| Crystal | Symmetry | System | Method | Remark | Result |
|---|---|---|---|---|---|
| ScPdSi | Pnma | (100) surface | ML-r²SCAN | - | work function φ 2.71 eV |
| cubic Ru6CuCoC | F-43m | - | ML-r²SCAN | - | modulus of rigidity 126 GPa |
| CsN5 | Cmcm | (130) surface | ML-r²SCAN | - | surface energy γ 0.10 J m-2 |
| Pb(110)/ML arsenene contact | - | - | ML-r²SCAN+rVV10 | - | ideal work of separation (unrelaxed) 0.42 J m-2 |
| orthorhombic Ti3WN6 (110) surface | Fdd2 | - | ML-r²SCAN | - | ionization potential (IP) 5.83 eV |
| interface of Ag0.5Na0.5TaO3 with BaSnO3 on SrTiO3(001) | - | - | an ML model of a dielectric-dependent hybrid + SOC | this method failed a lab check | valence band discontinuity ΔEv (positive if higher in the first layer) 1.05 eV |
| orthorhombic hafnium oxide | Pnma | Na_{i}, in the growth environment that most promotes this defect | ML-r²SCAN with HSE06 band edges | further charges may be stable | defect formation energy at mid-gap 4.72 eV |
| AgCo2Se4 | P2/m | - | ML-r²SCAN | - | modulus of rigidity 24.0 GPa |
| tetragonal Bi2MnO4 | I4_1/acd | vacancy-mediated O self-diffusion, ion charge: -2, path: the easiest | ML-HSE06 on a learned potential's paths | - | migration barrier Em 0.46 eV |
| NaBiS2 | Pnma | (001) surface | ML-r²SCAN | - | ionization potential (IP) 5.79 eV |
| WO3(001) [P4/nmm] on top of AlN(11-20) [P6_3mc] | - | - | ML-r²SCAN+rVV10 with HSE06 band edges | - | valence band discontinuity ΔEv (positive if higher in the film) -1.44 eV |
| trigonal TaAl6Ni8Mo | P-3m1 | - | ML-r²SCAN+rVV10 | - | enthalpy of formation -0.48 eV per atom |